Within ML-r2SCAN+rVV10, monolayer HfSe2 on Cu(111) is found to have an ideal work of separation (unrelaxed) of 0.88 J/m2.